Surrogate-model predictions for possibly hypothetical materials (not first-principles results).

With ML-r2SCAN+rVV10 shifted to the HSE06 gap, we obtain for Sr₂AtSb (Fm3̄m, no. 225) a refractive index in the long-wavelength limit of 2.63.
Calculations on TiTaNbO₆ (P2₁2₁2, no. 18) with ML-r2SCAN+U shifted to the HSE06 gap yield a refractive index in the long-wavelength limit of 2.77.